ML estimates for possibly hypothetical materials (not first-principles results)

Compound; Symmetry; System; Theory; Remark; Result
Al0.5625In0.4375Sb/InP, coherently strained to (001)-oriented InAs; -; -; ML-HSE06 + spin-orbit coupling; this method failed a lab check; VBO (first layer − the second layer) 0.80 eV
HfBa3S5; Pnma, no. 62; -; ML-DFT-r2SCAN; -; formation energy -2.26 eV atom⁻¹
gallia; C2/m, no. 12; germanium on the gallium site; ML-r2SCAN with HSE06 band edges; further charges may be stable; (+/0) charge transition level above the VBM 4.16 eV
crystalline Cr3W electrode on a-Al2O3, interfacial oxygen 4.5 nm⁻²; -; -; ML-DFT-r2SCAN; "a learned potential made the glass; this method failed a lab check"; effective work function (EWF) 4.43 eV
a-Al0.56Si0.33Sc0.06La0.05O1.01N0.43; -; -; ML-DFT-HSE06; a learned potential made the glass; predicted electronic band gap taking tail states into account 4.27 eV
(101)-oriented Ga7MgBa2 surface; P-4m2, no. 115; -; ML-DFT-r2SCAN; -; work function 2.83 eV
Fddd Ag2SO4(011) on I4/mmm BaO2(001); -; -; ML-r2SCAN+rVV10 with HSE06 band edges; -; VBO (film − the substrate) -0.29 eV
Sn2KCsO3; R-3m, no. 166; -; ML-r2SCAN+rVV10; -; hole effective mass 0.321 mₑ
Al2Ga2CuW3Ge8N16; P1, no. 1; -; ML-DFT-r2SCAN; -; formation energy -0.42 eV atom⁻¹
LaScO3/PbHf0.5Zr0.5O3, coherently strained to (001)-oriented LaScO3; -; -; an ML model of a dielectric-dependent hybrid + spin-orbit coupling; this method failed a lab check; VBO (first layer − the second layer) -0.80 eV
GdMo2BiO9; P21/c; -; ML-DFT-HSE06; -; predicted energy band gap 4.33 eV
Cu5ScO4; Pbcn; (010) surface, from the bulk band edges; ML-DFT-r2SCAN; -; ionisation energy 4.82 eV
Ga2SiO5; P63/mmc, no. 194; neutral silicon vacancy, Si-rich limit; ML-DFT-r2SCAN; -; E_form 13.50 eV
Lu on Si(111); -; -; ML-DFT-r2SCAN; -; specific interfacial energy -1.62 J/m^2
zinc silicon arsenide; I-42d, no. 122; -; ML-r2SCAN+rVV10; -; CBM effective mass 0.34 mₑ
UWO6; P4; -; ML-r2SCAN+U; -; ε_s 41.9